ML-r2SCAN+rVV10 predicts that a Hf4NO(0001) slab [R-3m] has a vacuum work function of 4.41 eV.